amorphous Al56Mg44 oxide by ML-DFT-HSE06 (remark: a learned potential made the glass) => predicted Eg including tail states 4.78 eV
amorphous As25Ge19Si10Te34S12 by ML-DFT-HSE06 (remark: a learned potential made the glass) => predicted bandgap without tail states 1.58 eV
amorphous Al52Y37Si11 oxide by ML-DFT-HSE06 (remark: a learned potential made the glass) => predicted Eg including tail states 5.35 eV
non-crystalline Si–Te–Se–S (41 at.% Si, 23 at.% Te, 13 at.% Se and 23 at.% S) by ML-r2SCAN+D3 (remark: a learned potential made the glass) => predicted bandgap without tail states 1.84 eV
non-crystalline Sr0.47Ge0.46Y0.07Ox by ML-DFT-r2SCAN (remark: a learned potential made the glass) => predicted Eg including tail states 3.73 eV
non-crystalline Ge–Se–S (12 at.% Ge, 59 at.% Se and 29 at.% S) by ML-DFT-HSE06 (remark: a learned potential made the glass) => predicted bandgap without tail states 2.57 eV
non-crystalline Si–Sb–Se (15 at.% Si, 35 at.% Sb and 50 at.% Se) by ML-DFT-HSE06 (remark: a learned potential made the glass) => predicted bandgap without tail states 1.86 eV
non-crystalline Al0.49Ge0.42Mg0.09Ox by ML-DFT-HSE06 (remark: a learned potential made the glass) => predicted Eg including tail states 4.77 eV
non-crystalline Ga–Si–Sb–Se (16 at.% Ga, 8 at.% Si, 47 at.% Sb and 29 at.% Se) by ML-r2SCAN+D3 (remark: a learned potential made the glass) => predicted bandgap without tail states 1.21 eV
non-crystalline Ge–As–Te (22 at.% Ge, 14 at.% As and 64 at.% Te) by ML-r2SCAN+D3 (remark: a learned potential made the glass) => predicted bandgap without tail states 0.97 eV
amorphous Sb75Al25 oxynitride with 33% N by ML-DFT-HSE06 (remark: a learned potential made the glass) => predicted Eg including tail states 2.70 eV
non-crystalline Si0.54Sc0.46Ox by ML-DFT-HSE06 (remark: a learned potential made the glass) => predicted Eg including tail states 5.58 eV
amorphous Si34Ti34La32 oxynitride with 8% N by ML-DFT-r2SCAN (remark: a learned potential made the glass) => predicted Eg including tail states 2.90 eV
non-crystalline Si-Sc-O-N (cation ratio Si:Sc = 96:4, N/(N+O) = 0.36) by ML-DFT-HSE06 (remark: a learned potential made the glass) => predicted Eg including tail states 4.33 eV
non-crystalline Ge–Sb–Se (29 at.% Ge, 23 at.% Sb and 48 at.% Se) by ML-DFT-HSE06 (remark: a learned potential made the glass) => predicted bandgap without tail states 1.63 eV
amorphous Si18Ga11Se44Te27 by ML-r2SCAN+D3 (remark: a learned potential made the glass) => predicted bandgap without tail states 1.47 eV
amorphous Sb29Ge19Te16Se36 by ML-DFT-HSE06 (remark: a learned potential made the glass) => predicted bandgap without tail states 1.51 eV
non-crystalline Si0.71Sc0.15La0.14Ox by ML-DFT-HSE06 (remark: a learned potential made the glass) => predicted Eg including tail states 5.77 eV
non-crystalline Ge–Sb–Se (11 at.% Ge, 41 at.% Sb and 48 at.% Se) by ML-DFT-HSE06 (remark: a learned potential made the glass) => predicted bandgap without tail states 1.60 eV
amorphous Ge40As35Te15Se10 by ML-r2SCAN+D3 (remark: a learned potential made the glass) => predicted bandgap without tail states 1.14 eV
non-crystalline Ge–Sb–S (17 at.% Ge, 23 at.% Sb and 60 at.% S) by ML-r2SCAN+D3 (remark: a learned potential made the glass) => predicted bandgap without tail states 2.04 eV
amorphous Ge25Si8Sb15S52 by ML-r2SCAN+D3 (remark: a learned potential made the glass) => predicted bandgap without tail states 1.71 eV
non-crystalline Si-Al-Y-Ti-O-N (cation ratio Si:Al:Y:Ti = 59:29:7:5, N/(N+O) = 0.19) by ML-DFT-r2SCAN (remark: a learned potential made the glass) => predicted Eg including tail states 2.74 eV
non-crystalline Ga–Ge–As–S (5 at.% Ga, 15 at.% Ge, 44 at.% As and 36 at.% S) by ML-r2SCAN+D3 (remark: a learned potential made the glass) => predicted bandgap without tail states 1.58 eV